Estimates for ideal, clean interfaces

## hexagonal SrAg5(0001)/wurtzite-derived Zn2PN3(100) interface
ML-r2SCAN+rVV10 results
remark: this method failed a lab check: work of separation
work of separation: 1.21 J/m²

## InSe(0001) [P-6m2]/cubic Tl2PtCl6(111) interface
ML-r2SCAN+rVV10 results
work of separation: 0.26 J/m²

## antifluorite Rh2P(111)/CaF2-type NiSi2(111) interface
ML-r2SCAN+rVV10 results
work of separation: 3.28 J/m²

## 3C-Ag(100)/body-centered cubic Ta(100) interface
ML-r2SCAN+rVV10 results
work of separation: 2.91 J/m²

## Fm-3m Pt(111) on I41/amd Mo2N(101)
ML-r2SCAN+rVV10 results
work of separation: 5.63 J/m²

## cubic ZrRu(111)/cubic AlAs(110) interface
ML-r2SCAN+rVV10 results
remark: this method failed a lab check: work of separation
work of separation: 2.72 J/m²

## Pm-3m ScAl3(110) on Pnma SrHfO3(001)
ML-r2SCAN+rVV10 results
remark: this method failed a lab check: work of separation
work of separation: 2.13 J/m²

## CsCl-type YAg(111)/cubic GeTe(111) interface
ML-r2SCAN+rVV10 results
remark: this method failed a lab check: work of separation
work of separation: 2.36 J/m²

## CsCl-type TbMg(100)/hexagonal NiSb(10-11) interface
ML-r2SCAN+rVV10 results
work of separation: 3.25 J/m²

## P6/mmm HfB2(10-11) on P6/mmm YB2(10-11)
ML-r2SCAN+rVV10 results
work of separation: 2.76 J/m²

## I4/mmm Mn2Au(110) on P4/nmm LaOF(101)
ML-r2SCAN+rVV10 results
remark: this method failed a lab check: work of separation
work of separation: 0.95 J/m²

## cubic CsAu(110)/cubic Ge(100) interface
ML-r2SCAN+rVV10 results
work of separation: 1.14 J/m²

## Fm-3m Ca(100) on Immm LiC(101)
ML-r2SCAN+rVV10 results
remark: this method failed a lab check: work of separation
work of separation: 0.97 J/m²

## rutile-structured SnO2(101) covered by Au(001)
ML-r2SCAN+rVV10 results
remark: this method failed a lab check: a work of adhesion's change between two substrates
work of separation: 1.14 J/m²

## Im-3m Nb(111) on Pnma Ir2Si(001)
ML-r2SCAN+rVV10 results
work of separation: 5.31 J/m²

## anti-rutile-structured Ti2N(111) covered by La(111)
ML-r2SCAN+rVV10 results
remark: this method has passed no lab check, and failed one on pairs that react
work of separation: 2.24 J/m²

## Pm-3m TiIr3(100) on P63/mcm Hf5Si3(10-10)
ML-r2SCAN+rVV10 results
work of separation: 6.04 J/m²

## Pm-3m PrHg(111) on Pnma BaCO3(100)
ML-r2SCAN+rVV10 results
remark: this method failed a lab check: work of separation
work of separation: 1.02 J/m²

## hexagonal Tc(0001)/cubic GaP(110) interface
ML-r2SCAN+rVV10 results
remark: this method failed a lab check: work of separation
work of separation: 2.8 J/m²

## cubic YPd3(100)/hexagonal WC(10-10) interface
ML-r2SCAN+rVV10 results
work of separation: 4 J/m²

## I4/mcm Hf2Ge(211) on R-3m PtCoO2(01-12)
ML-r2SCAN+rVV10 results
work of separation: 3.48 J/m²

## rock salt-structured SrO(110) covered by Pd(111)
ML-r2SCAN+rVV10 results
remark: this method failed a lab check: a work of adhesion's change between two substrates
work of separation: 1.57 J/m²

## hexagonal SrAg5(11-21)/hexagonal close-packed Os(0001) interface
ML-r2SCAN+rVV10 results
work of separation: 2.9 J/m²

## Pnnm FeAs2(101) on Cmcm SnSe(010)
ML-r2SCAN+rVV10 results
work of separation: 1.2 J/m²

## SiO2(111) (α-cristobalite type) covered by Ce(001)
ML-r2SCAN+rVV10 results
remark: this method failed a lab check: a work of adhesion's change between two substrates
work of separation: 1.7 J/m²

## Al-terminated 211 MAX-structured Nb2AlC(0001) covered by Ni(111)
ML-r2SCAN+rVV10 results
remark: this method has passed no lab check, and failed one on pairs that react
work of separation: 4.54 J/m²

## α-Ga(100)/orthorhombic Ag3Sn(001) interface
ML-r2SCAN+rVV10 results
work of separation: 1.32 J/m²

## P6/mmm MgB2(10-11) on Pm-3m MgAu(100)
ML-r2SCAN+rVV10 results
work of separation: 2.11 J/m²

## cubic ScSb(100)/tetragonal Ca4Sb2O(001) interface
ML-r2SCAN+rVV10 results
remark: this method failed a lab check: work of separation
work of separation: 0.54 J/m²

## γ-Ni(111)/orthorhombic RuAs2(101) interface
ML-r2SCAN+rVV10 results
remark: this method failed a lab check: work of separation
work of separation: 3.08 J/m²

## C(001) (diamond type) covered by Ni(001)
ML-r2SCAN+rVV10 results
remark: this method failed its lab check
work of separation: 3.68 J/m²

## tetragonal BaO2(001)/rhombohedral Ga2O3(10-11) interface
ML-r2SCAN+rVV10 results
work of separation: 0.78 J/m²